compound	functional	valence band step from the substrate to the film [eV]
YOF(0001) (R-3m)/SnO2(100) (P42/mnm)	ML-r²SCAN+rVV10 with HSE06 band edges	0.58
GeTe(11-20) (R3m)/GaN(10-10) (P63mc)	ML-r²SCAN+rVV10 with HSE06 band edges	2.20